However they are worded, all statements below give machine-learned estimates of the named method's results, not calculations or measurements. Some random noise has been added.

With exchange and correlation described by ML-r2SCAN, the interface segregation energy for a single Ga atom replacing Si at the interface between amorphous Al0.5Ca0.5O0.91N0.23 and Si3Ge(001) (remark: an idealized interface; a learned potential made the glass) is -0.7 eV.
Checked the ML-r2SCAN segregation energy (final minus initial energy as the dopant leaves the semiconductor interior for the best interface site) for the Ni3Ge (Cu3Au type)/Si(110) interface with Ge substituting for Si (remark: an idealized interface) and got -0.1 eV.
Method: ML-r2SCAN; property: minimum segregation energy (interface minus semiconductor interior, at the most favourable site); structure: an extra Cr atom between lattice sites located at the Ge(001)/Cr boundary (remark: an idealized interface); value: about -4.6 eV.
ML-r2SCAN+rVV10 relaxed separation work for rock salt-type ZrN(110) coated with Ni(111), with S at 10.1 atoms per nm² at the boundary (remark: this method has passed no lab check, and failed one on pairs that react): 2.3 J/m².
For the Pd(111)/sinoite-type Si2N2O(110) junction incorporating B at a coverage of 0.20 ML (remark: this method failed its lab check), ML-r2SCAN+rVV10 gives the relaxed separation energy per unit area as 2.4 J/m².
Entry for an interstitial Nb atom where RuB2 (relaxed from COD 1510818) meets Ge(001) (remark: an idealized interface): ML-r2SCAN segregation energy per dopant atom = -1.57 eV.
ML-r2SCAN predicts the relaxed work of adhesion for Sn(100) in contact with Hf-ended SrHfO3(101) (orthorhombic perovskite structure) across an interface containing a sheet density of 9.0e14 H atoms per cm² (remark: not checked against measurements) to be 0.2 J/m².
We report the ML-HSE06 trapping energy (energy released when the neutral cluster binds one more neutral interstitial) for an extra Nb atom between lattice sites attached to the dopant-decorated vacancy Zn3V in germanium as 1.9 eV.
